Crystal; Space group; System; Method; Remark; Result
Ge2ON2; Imm2; (100)-oriented surface; ML-r2SCAN; -; ionization potential 7.21 eV
Zr3AlN (001) [Cmcm] on a PbZrO3 (001) [Pbam] substrate; -; -; ML-r2SCAN+rVV10 with HSE06 band edges; this method failed a lab check; electron barrier 0.17 eV
I41/amd Sn(110) on F-43m ZnS(100), fit 2; -; -; ML-r2SCAN+rVV10; this method failed a lab check; work of separation 0.78 J/m²
SmSI (0001) [R-3m] with a TeO2 (110) [P41212] overlayer; -; -; ML-r2SCAN+rVV10 with HSE06 band edges; 4f levels left out; valence offset (film less substrate) 0.37 eV
Er4WN4; P4/nmm; -; ML-r2SCAN; -; bulk modulus 190 GPa
TaSe3 (10-1) [P21/m] on a ScPtSb (110) [F-43m] substrate; -; -; ML-r2SCAN+rVV10 with HSE06 band edges; this method failed a lab check; electron barrier 0.86 eV
amorphous arsenic-tellurium-selenium (4 at.% As, 83 at.% Te and 13 at.% Se); -; -; ML-r2SCAN+rVV10; a learned potential made the glass; formation energy 0.12 eV/atom
crystalline NbPt in contact with ZrO2; -; -; ML-r2SCAN; "a learned potential made the glass; this method failed a lab check"; effective work function 4.08 eV